Estimates, from a fitted model

Columns: ML-estimated band gap [eV]; ML-estimated atomic volume [Å³]; ML-estimated formation enthalpy [eV/atom]; ML-estimated melting temperature T_m [kelvin]; ML-estimated high-frequency relative permittivity
Fd-3m Pr1.9La0.1Ti2O7 is 3.4 12.42 -3.61 2000 5.1
GaAs0.83P0.17 is 1.6 22.2 -0.44 1400 11
Ta3CdAgO9 is 3.4 12.21 -2.54 1700 5.0
RbErS4 is 2.5 24.5 -1.45 1200 5.1
Ba2Cr2BiSbO is 0.19 26.4 -1.17 1400 12
tetragonal TbV2BiS8 (I4_1/amd, no. 141) is 1.1 22.4 -1.00 1300 9
Sn0.03Si2.97Os2 is 0.9 13.79 -0.42 2000 18
Ga4K4Si19 is 1.1 21.1 -0.11 1100 12